crystal & functional & remark & electron barrier [eV] \\
\hline
trigonal HfSe2(0001) covered by cubic Nb(110) & ML-r²SCAN+rVV10 with HSE06 band edges & this method failed a lab check & 0.15 \\
monoclinic Ca3WO6(001) covered by cubic Al(100) & ML-r²SCAN+rVV10 with HSE06 band edges & this method failed a lab check & 0.39 \\
orthorhombic MoO3(100) covered by orthorhombic Pd3Te2(010) & ML-r²SCAN+rVV10 with HSE06 band edges & this method failed a lab check & 0.28 \\
cubic K2Te(110) covered by trigonal Sb2Te(0001), fit 2 & ML-r²SCAN+rVV10 with HSE06 band edges & this method failed a lab check & 1.56 \\
cubic ScPtSb(110) covered by cubic Fe(110) & ML-r²SCAN+rVV10 with HSE06 band edges & this method failed a lab check & 0.76 \\
orthorhombic MgGeN2(010) covered by tetragonal MnGa(110) & ML-r²SCAN+rVV10 with HSE06 band edges & this method failed a lab check & 1.76 \\
orthorhombic In4Se3(010) covered by orthorhombic TiB(001) & ML-r²SCAN+rVV10 with HSE06 band edges & this method failed a lab check & -0.01 \\
cubic AlP(100) covered by trigonal Ta2N(11-2-1) & ML-r²SCAN+rVV10 with HSE06 band edges & this method failed a lab check & 0.84 \\
monoclinic ZrSe3(001) covered by cubic YAg(111) & ML-r²SCAN+rVV10 with HSE06 band edges & this method failed a lab check & 0.01 \\
tetragonal InGaP2(001) [zincblende (100)] covered by cubic NiMnSb(100) & ML-r²SCAN+rVV10 with HSE06 band edges & this method failed a lab check & 1.00 \\
tetragonal InGaAs2(001) [zincblende (100)] covered by tetragonal SrNb4O6(001) & ML-r²SCAN+rVV10 with HSE06 band edges & this method failed a lab check & -0.15 \\
Pnma Pt3Ge2(101) on Pnma MgBi4(100) & ML-r²SCAN+rVV10 with HSE06 band edges & this method failed a lab check & 0.35 \\
cubic BP(100) covered by cubic BaMoO3(110) & ML-r²SCAN+rVV10 with HSE06 band edges & this method failed a lab check & 1.35 \\
orthorhombic Gd3NbO7(111) covered by tetragonal TiAl(001), fit 4 & ML-r²SCAN+rVV10 with HSE06 band edges & this method failed a lab check; 4f levels left out & 0.42 \\
cubic SiGe(110) covered by orthorhombic Ru2Si(001) & ML-r²SCAN+rVV10 with HSE06 band edges & this method failed a lab check & 0.75 \\
Fm-3m ScAs(100) on P63/mmc MgMoN2(10-12) & ML-r²SCAN+rVV10 with HSE06 band edges & this method failed a lab check & 1.14 \\